# Machine-learning estimates for real and hypothetical materials (not first-principles results)

When La3AlO6 (Cmc2_1) is calculated with ML-r²SCAN, the largest longitudinal d is 2.0 pC/N.
When Li3NbTe2Se2 (Cmm2) is calculated with ML-r2SCAN+rVV10 and r2SCAN, the largest longitudinal d is 6.5 pC/N.
We ran ML-r2SCAN+rVV10 and r2SCAN on (As4S5)(S8)3 (P1) and found that its largest longitudinal d is 4.7 pC/N.
When Li2Cr3SbO8 (P6_3mc) is calculated with ML-r2SCAN+U and HSE06, the largest longitudinal d is 2.1 pC/N.
We ran ML-r²SCAN on Zn2SiO4 (I-42m) and found that its largest longitudinal d is 4.7 pC/N.
We ran ML-r²SCAN on SrTm4O7 (Pmn21) and found that its largest longitudinal d is 6.2 pC/N.
When Li2SnS3 (Cmc2_1) is calculated with ML-r2SCAN+rVV10 and r2SCAN, the largest longitudinal d is 7.9 pC/N.
When ZnAl2SiN4 (I-42m) is calculated with ML-r²SCAN, the largest longitudinal d is 1.3 pC/N.
We ran ML-r²SCAN on Ba3Y4O9 (R3) and found that its largest longitudinal d is 3.9 pC/N.
We ran ML-r2SCAN+rVV10 and r2SCAN on SrCaCu4Hg2C8Br4 (I-42m) and found that its largest longitudinal d is 2.7 pC/N.
When NiBi2SnO6 (P1) is calculated with ML-r2SCAN+U and HSE06, the largest longitudinal d is 64.8 pC/N.
We ran ML-r2SCAN+rVV10 and r2SCAN on Ba4P2O (I4mm) and found that its largest longitudinal d is 12.8 pC/N.